# Machine-learning estimates for materials that may not exist

Formula & Symmetry & Method & Result \\
\hline
CaAgGe₂O₆ & C2/c & ML-r²SCAN & elastic stiffness C13 61 GPa \\
rhombohedral MgPSe₃ (0001) on top of orthorhombic BaB₂Se₆ (001) & - & ML-r²SCAN+rVV10 with HSE06 band edges & conduction band lineup (film measured from the substrate) -0.2 eV \\
tetragonal titanium aluminide (101)/tetragonal terbium oxytelluride (101) stack & - & ML-r²SCAN+rVV10 & interface dipole 2.5 eV \\
Rh₄Zn₂SnAl & P4/mmm & ML-r²SCAN & imaginary part of the interband dielectric function at 3 eV 12 \\